crystal & functional & remark & mass density ρ$_m$ [g cm⁻³] \\
\hline
melt-quenched amorphous B$_{0.65}$Bi$_{0.2}$Nb$_{0.09}$Si$_{0.06}$O$_{1.62}$ & ML-r2SCAN+rVV10 & a learned potential made the glass & 4.06 \\
amorphous W70Cu30 & ML-r²SCAN & a learned potential made the glass & 16.29 \\
melt-quenched amorphous Sn$_{0.44}$Ge$_{0.32}$Nb$_{0.24}$O$_{2.12}$ & ML-r2SCAN+rVV10 & a learned potential made the glass & 5.21 \\
melt-quenched amorphous Hf$_{0.79}$Lu$_{0.21}$O$_x$N$_y$ (N/(N+O) = 0.2) & ML-r2SCAN+rVV10 & a learned potential made the glass & 9.70 \\